Surrogate-model predictions

ML-estimated r2SCAN+rVV10 run on Fm-3m Al(100) on Cmcm TaB(111) finished: W_sep = 3.6 J/m²